Machine-learning estimates, not calculations

Task: estimate the ML-estimated r2SCAN+rVV10 result for a film of NbIr₃ (110) [Pm3̄m] on KMgH₃ (100) [Pm3̄m] (remark: this method failed a lab check: work of separation).
Answer: work per unit area to separate the interface into two free surfaces 1.12 J/m^2

Task: estimate the ML-estimated r2SCAN+rVV10 result for P63/mmc AuSn(0001) on P63/m Ti3Se4(10-10).
Answer: work per unit area to separate the interface into two free surfaces 1.29 J/m^2

Task: estimate the ML-estimated r2SCAN+rVV10 result for a film of Ta₂N (0001) [P3̄1m] on SrTiO₃ (100) [Pm3̄m] (remark: this method failed a lab check: work of separation).
Answer: work per unit area to separate the interface into two free surfaces 3.45 J/m^2

Task: estimate the ML-estimated r2SCAN+rVV10 result for a film of SrO (100) [Fm3̄m] on GeSb₂Te₄ (0001) [R3̄m].
Answer: work per unit area to separate the interface into two free surfaces 0.37 J/m^2